Estimates, from a fitted model

For each compound: ML-estimated bulk modulus K [GPa]; ML-estimated formation enthalpy [eV/atom]
Eu3Al4Ge5Pb2O17 | 79 -2.5
Ca8In4Cu3O5 | 63 -1.6
Zn1.92Ti0.78Si0.26O4 | 150 -2.5
PtSe | 104 -0.32
NiBiO2Cl | 61 -1.2
YCFN2 | 102 -1.8
CoRuTiAl | 213 -0.71
EuCu2O4 | 145 -1.7